Surrogate-model predictions for materials that may not exist (not simulated directly)

ML-r²SCAN+rVV10 with HSE06 band edges run on rock-salt lithium fluoride (100) covered by tetragonal hafnium oxide (101) finished: VBM of HfO2 relative to LiF = 2.36 eV
ML-r2SCAN run on SrPdCd2 (Cmcm), (150) surface finished: surface energy = 0.73 J/m^2
ML-r2SCAN run on Ba12Sr4PbTi15O48 (R3m, no. 160) finished: formation energy per atom = -3.34 eV atom⁻¹
ML-r²SCAN+rVV10 run on non-crystalline gallium-germanium-phosphorus-tellurium (27 at.% Ga, 21 at.% Ge, 22 at.% P and 30 at.% Te) (remark: a learned potential made the glass) finished: energy of formation ΔE_f = -0.14 eV atom⁻¹
ML-r2SCAN run on Na3Y4S6N6O12F9 (P-1, no. 2) finished: total (electronic + ionic) dielectric constant = 7.0
ML-r2SCAN run on Ba7CaPd2O12 (barium calcium palladium oxide) (R32, no. 155) finished: optical permittivity ε_opt = 4.81
ML-HSE06 run on MgZnCuF6 (P-31c), (11-20) surface, from the bulk band edges finished: E_vac − E_VBM = 9.27 eV
ML-evGW0 run on TeSe2O9 (P-3m1, no. 164) finished: predicted E_g = 3.05 eV
ML-r²SCAN with HSE06 band edges run on trimolybdenum phosphide/diamond (001) Schottky junction (remark: this method failed a lab check) finished: n-type Schottky barrier = 4.19 eV
an ML model of a learned potential run on non-crystalline Si24.4Ta4.6Ti3.6O67.4 finished: volumetric mass density = 2.94 g/cm^3
ML-r2SCAN run on non-crystalline La18.2Si15.7Ta2.6O60.3N3.2 (remark: a learned potential made the glass) finished: predicted E_g including tail states = 3.98 eV
ML-r2SCAN run on intermetallic La6Au5 (P-31m, no. 162), (10-10)-oriented surface finished: surface energy = 0.85 J/m^2
ML-HSE06 run on SrAgAsS3 (P213, no. 198) finished: predicted E_g = 3.32 eV
ML-r²SCAN+rVV10 run on intermetallic Sr8IrAu2 (C2/m, no. 12) finished: K_0 = 19.7 GPa
ML-r²SCAN with HSE06 band edges run on barium monogermanide/AlGaN2 (0001) Schottky junction (remark: this method failed a lab check) finished: n-type Schottky barrier = 0.71 eV
ML-r²SCAN+rVV10 run on indium (R-3m, no. 166), dilute Pt impurity finished: heat of solution with respect to the pure elemental solute = -0.31 eV
ML-r2SCAN run on Li11ZrSb5 (lithium zirconium antimonide) (Cm, no. 8) finished: predicted E_g = 0.52 eV
ML-r2SCAN run on non-crystalline Al15.2Si14.9Sc5.6Ta1.5O59N3.8 (remark: a learned potential made the glass) finished: per-atom formation energy = -2.97 eV atom⁻¹
ML-HSE06 run on Mg2Cr2S2O3 (I4/m, no. 87) finished: optical permittivity ε_opt = 4.92
ML-r2SCAN run on amorphous B71P29 (remark: a learned potential made the glass; the modulus is about 15% above a fully relaxed glass's) finished: Young's modulus E = 165 GPa
ML-r2SCAN run on Ti6Mn7Ga16 (Fm-3m), (100) surface finished: E_vac − E_F = 4.34 eV
ML-r2SCAN run on ScZnGa5GeN8 (P21, no. 4), (001)-oriented surface finished: surface energy = 1.65 J/m^2
ML-HSE06 run on In6VO4(AsO4)5 (C2, no. 5) finished: predicted E_g = 4.02 eV
ML-r2SCAN run on B4Ti3N7 (R-3, no. 148), V(N)^{×}, nitrogen-rich environment finished: E_form = 4.06 eV
ML-DD-RSH-CAM run on La2O2Te (I4/mmm), O vacancy (remark: further charges may be stable) finished: E(+1/0) - E_VBM = 2.19 eV
ML-r2SCAN run on K2MoTe3O12 (R-3m, no. 166) finished: formation energy per atom = -1.50 eV atom⁻¹
ML-r²SCAN+rVV10 run on NaSc6Bi3 (P4mm) finished: predicted E_g = 0.00 eV
ML-r²SCAN+rVV10 run on non-crystalline Ta10.7Nb8.9Si7.7La3.4O69.4 (remark: a learned potential made the glass) finished: Young's modulus E = 72 GPa
ML-r²SCAN+rVV10 run on Li2Ba2Se3 (lithium barium selenide) (R-3m, no. 166), (01-18)-oriented surface finished: E_vac − E_VBM = 4.57 eV
ML-r²SCAN+rVV10 run on amorphous Ga71Ta17Hf12 oxide (remark: a learned potential made the glass) finished: energy of formation ΔE_f = -2.44 eV atom⁻¹
ML-r²SCAN with HSE06 band edges run on Ti2Co2BiSb (titanium cobalt bismuth antimonide) (Pm, no. 6), Sb(i), growth conditions most conducive to defect formation (remark: further charges may be stable) finished: ΔH_f (E_F = E_VBM + E_g/2) = 4.57 eV
ML-r²SCAN+D3 run on amorphous Te14Mg12Ga74 (remark: a learned potential made the glass) finished: per-atom formation energy = -0.56 eV atom⁻¹